Rough figures, taken from calculations and perturbed at random

monoclinic HfO2, Lu-on-Hf substitution paired with Ti at a site normally held by Hf at nearest-neighbour distance | approximate HSE06 | -1/-2 charge-state transition energy above the VBM 3.68 eV
silicon, extra, interstitial nitrogen atom | approximate HSE06 | +1/0 level, VBM-referenced 0.77 eV
wurtzite ZnO, Cu_Zn-S_O pair | approximate HSE06 (remark: Cu_Zn–S_O can rearrange into a lower defect; at or just beyond a band edge in HSE06) | thermodynamic charge transition level (0/-1) from the valence band 2.51 eV